Estimated by a model fitted to DFT

surrogate r2SCAN+rVV10 run on film of CuAu(110) on Hf₂Ge(211) finished: W_sep = 3.26 J/m2
surrogate r2SCAN+rVV10 run on film of VN(100) on Ge(111) (remark: this method failed a lab check: work of separation) finished: W_sep = 1.44 J/m2